{"formula": "LaMg₃ (111) contact on Al₂S₃ (011̄2) (R3̄c)", "xc": "ML-r2SCAN+rVV10 with HSE06 band edges", "remark": "this method failed a lab check", "φ_Bn [eV]": 0.66}
{"formula": "P63/mmc Ru(10-11) on P42/mnm TiO2(101)", "xc": "ML-r2SCAN+rVV10 with HSE06 band edges", "remark": "this method failed a lab check", "φ_Bn [eV]": 0.84}
{"formula": "Mo (110) contact on NiO (100)", "xc": "ML-r2SCAN+rVV10 with HSE06 band edges", "remark": "this method failed a lab check", "φ_Bn [eV]": 2.35}
{"formula": "Fe₃C (010) contact on Ge₂Sb₂Te₅ (0001)", "xc": "ML-r2SCAN+rVV10 with HSE06 band edges", "remark": "this method failed a lab check", "φ_Bn [eV]": 0.05}
{"formula": "AlB2-type YSi₂ (101̄1) contact on cubic ZrO₂ (111)", "xc": "ML-r2SCAN+rVV10 with HSE06 band edges", "remark": "this method failed a lab check", "φ_Bn [eV]": 0.95}
{"formula": "TiAl (101) contact on Cu₃VS₄ (110)", "xc": "ML-r2SCAN+rVV10 with HSE06 band edges", "remark": "this method failed a lab check", "φ_Bn [eV]": 0.60}
{"formula": "MoC (101̄1) contact on hexagonal MoTe₂ (0001)", "xc": "ML-r2SCAN+rVV10 with HSE06 band edges", "remark": "this method failed a lab check", "φ_Bn [eV]": 0.29}
{"formula": "Pm-3m LaPd3(110) on C2/m Ca3V2O8(100)", "xc": "ML-r2SCAN+rVV10 with HSE06 band edges", "remark": "this method failed a lab check", "φ_Bn [eV]": 0.68}